ML estimates (not first-principles results):

ML-r2SCAN+rVV10 with HSE06 band edges run on La2SiO5(010)/hexagonal MoTe2(0001) heterojunction finished: VBM of La2SiO5 relative to MoTe2 = -1.88 eV
ML-r²SCAN run on BaGeP2 (space group P41212), at 300 K finished: isotopically pure lattice thermal conductivity = 1.27 W/(m K)
ML-r²SCAN run on Ga3Ta/ZrO2 stack (remark: a learned potential made the glass) finished: rigid work of separation = 0.91 J/m2
ML-r²SCAN run on GdCo2Ni2B (space group Imm2) finished: estimated VBM–CBM gap = 0.00 eV
ML-r²SCAN run on CsRbMgF4 (space group I4mm) finished: me* = 0.51 m_e
ML-HSE06+D3 run on NbInS4 (space group Pmma) finished: estimated VBM–CBM gap = 0.45 eV
ML-HSE06 + spin-orbit coupling run on interface of Si1−xGex (x = 0.25) with Si1−xGex (x = 0.03125) (substrate: Ge(110)) (remark: this method failed a lab check) finished: CBM of Si0.96875Ge0.03125 relative to Si0.75Ge0.25 = -0.13 eV
ML-RPBE run on PdSn3 (space group Cmce), (100) surface finished: energy of hydrogen adsorption with the revised Perdew–Burke–Ernzerhof (RPBE) functional = 0.44 eV
ML-r2SCAN+rVV10 run on AuIn2(111)/GeS monolayer contact finished: unrelaxed W_sep = 0.59 J/m2
an ML model of the study of adsorption in HSE06 (starting from r2SCAN's structures) run on YSc4Al5 (space group P4/mmm), (100)-oriented surface finished: ΔE_H* (HSE06) = -0.99 eV
ML-r2SCAN with HSE06 band edges run on TiZn3/SiGe(001) metal-semiconductor junction (remark: this method failed a lab check) finished: Schottky barrier height for electrons = 0.50 eV
ML-r²SCAN run on Tc3Au/Al2O3 stack (remark: a learned potential made the glass) finished: rigid work of separation = 1.08 J/m2